Surrogate-model predictions for materials that may not exist (not first-principles results).

With ML-DFT-r2SCAN, we obtain for Rh at infinite dilution in Sn in I41/amd, tetragonal a heat of solution with respect to the pure elemental solute of -0.41 eV.
With ML-DFT-r2SCAN, we obtain for Ru at infinite dilution in Mo a heat of solution with respect to the pure elemental solute of 0.60 eV.
With ML-DFT-r2SCAN, we obtain for Rh at infinite dilution in fcc Ru a heat of solution with respect to the pure elemental solute of 0.03 eV.
Calculations on Sr at infinite dilution in Pd with ML-DFT-r2SCAN yield a heat of solution with respect to the pure elemental solute of -0.58 eV.
Calculations on Mg at infinite dilution in Co in Fm-3m, cubic with ML-DFT-r2SCAN yield a heat of solution with respect to the pure elemental solute of 0.68 eV.
Calculations on Ga at infinite dilution in Hf in P63/mmc, hexagonal with ML-DFT-r2SCAN yield a heat of solution with respect to the pure elemental solute of -0.61 eV.
With ML-r2SCAN+rVV10, we obtain for Mn at infinite dilution in Bi-II a heat of solution with respect to the pure elemental solute of 0.73 eV.
With ML-DFT-r2SCAN, we obtain for a dilute Mg solute in Mn in P4132 a heat of solution with respect to the pure elemental solute of 0.41 eV.
Calculations on Pd at infinite dilution in alpha-Cr with ML-DFT-r2SCAN yield a heat of solution with respect to the pure elemental solute of 0.51 eV.
With ML-DFT-r2SCAN, we obtain for Mn at infinite dilution in Sc in P63/mmc, hexagonal a heat of solution with respect to the pure elemental solute of 0.29 eV.
With ML-DFT-r2SCAN, we obtain for a dilute Zr solute in Cu in Fm-3m a heat of solution with respect to the pure elemental solute of 0.72 eV.
Calculations on Sc at infinite dilution in Nb with ML-DFT-r2SCAN yield a heat of solution with respect to the pure elemental solute of 0.56 eV.
Calculations on a dilute Cr solute in Sb in R-3m with ML-r2SCAN+rVV10 yield a heat of solution with respect to the pure elemental solute of 1.01 eV.
Calculations on Pt at infinite dilution in Ca in Im-3m, cubic with ML-DFT-r2SCAN yield a heat of solution with respect to the pure elemental solute of -1.45 eV.
With ML-DFT-r2SCAN, we obtain for W at infinite dilution in Pt a heat of solution with respect to the pure elemental solute of -1.91 eV.
With ML-DFT-r2SCAN, we obtain for Mn at infinite dilution in bcc Ta a heat of solution with respect to the pure elemental solute of 0.27 eV.
With ML-DFT-r2SCAN, we obtain for Zn at infinite dilution in Ga in Fm-3m, cubic a heat of solution with respect to the pure elemental solute of 0.18 eV.